Formula  Symmetry  System  Method  Result
Sr₂IrPtN(2 1 5) surface  P4/mmm  -  ML-RPBE  ΔE_C (RPBE) 2.7 eV
Li₂MgGe₃(1 1 2) surface  Cmcm  -  ML-RPBE  ΔE_N (RPBE) 0.3 eV
MoAs2  C2/m  (20-1) surface  an ML model of the study of adsorption in HSE06 (starting from r2SCAN's structures)  S adsorption energy (HSE06) -0.2 eV
La₄Fe(1 0 1) surface  I4₁/amd  -  an ML model of the study of adsorption in HSE06+D4 (starting from r2SCAN's structures)  energy of adsorption of chlorine from D4-corrected HSE06 -3.1 eV
Ta₄InCu₄Te₂S₉(1 1 0) surface  Cc  -  an ML model of the study of adsorption in HSE06+D4 (starting from r2SCAN's structures)  energy of adsorption of hydrogen from D4-corrected HSE06 -0.4 eV
Ag₄Ge(1 2 1) surface  I4/m  -  an ML model of the study of adsorption in HSE06 (starting from r2SCAN's structures)  H adsorption energy (HSE06) 0.1 eV
Zr₁₅WN₁₆(10-10) surface  P-6m2  -  an ML model of the study of adsorption in HSE06+D4 (starting from r2SCAN's structures)  energy of adsorption of hydrogen from D4-corrected HSE06 -1.2 eV
Dy₂SiO₄Se(1 1 -2) surface  P2₁/c  -  ML-BEEF-vdW, on RPBE's structures  BEEF-vdW hydrogen adsorption energy E_ads 0.7 eV
LiThMn₄(10-10) surface  P6₃mc  -  ML-RPBE  ΔE_C (RPBE) 1.1 eV
ZrPtAl(1 0 0) surface  Amm2  -  ML-r²SCAN  E_ads of NH₃ (r2SCAN) -1.3 eV
Sr₄Au₃Zn(0 0 1) surface  Pmm2  -  an ML model of the study of adsorption in HSE06 (starting from r2SCAN's structures)  F adsorption energy (HSE06) -2.6 eV
Zr₂Sc₃Ti₂Si₆Mo₃(10-10) surface  P6₃/mcm  -  ML-RPBE  ΔE_N (RPBE) -1.7 eV